Learned estimates of DFT results for real and hypothetical materials (not calculations)

Na8Be3Sn4Ge7O21 (P21/c) was studied in ML-HSE06 hybrid DFT, where its estimated band gap equals 3.04 eV.
Within ML-r²SCAN with HSE06's shift, non-crystalline Ba–Hf–P–Si–O (14 at.% Ba, 13.7 at.% Hf, 6.6 at.% P, 2.6 at.% Si and 63.1 at.% O) (remark: a learned potential made the glass; this method failed a lab check) is found to have an estimated Tauc gap of 5.79 eV.
Al0.125Ga0.875As0.75P0.25/Al0.5625Ga0.4375N on GaAs(001) was studied in ML-HSE06 + SOC (remark: this method failed a lab check), where its hole barrier from the first layer into the second equals 1.23 eV.
rhombohedral Ag₃BiTe₃ (R3̄, rhombohedral) was studied in ML-r²SCAN+rVV10, where its shear modulus equals 16.6 GPa.
Within ML-r²SCAN+rVV10, monolayer InSe on Mo(110) is found to have a unrelaxed work of separation of 4.13 J/m².
a ScB₂(0001) [P6/mmm] contact on TiPtGe(110) [F4̄3m] was studied in ML-r²SCAN+rVV10 with HSE06 band edges (remark: this method failed a lab check), where its electron barrier equals 0.94 eV.
the VZn₃/GaN(0001̄) contact was studied in ML-r2SCAN meta-GGA, where its interface energy equals 1.27 J/m².
Within ML-r2SCAN meta-GGA, a-ZrCu (atomic ratio Zr:Cu = 74:26) (remark: a learned potential made the glass) is found to have a density of 6.91 g/cm³.
Within ML-r²SCAN+rVV10, a (111̄)-oriented monoclinic CaYGaSiTe₆ surface (Pc, monoclinic) is found to have an ionization energy of 5.28 eV.
Within ML-r²SCAN+rVV10, triclinic AgAsSe₃ (P1̄, triclinic) is found to have a hole mass of 1.00 m_e.
Within ML-r2SCAN meta-GGA, a (110)-oriented orthorhombic Mo₂ZnB₂ surface (Cmmm, orthorhombic) is found to have a surface energy of 2.56 J/m².
I on Te's site in Cu2HfTe3 (C2/m) was studied in ML-r²SCAN with HSE06 band edges (remark: further charges may be stable), where its transition level above valence band (+1/0) equals 0.44 eV.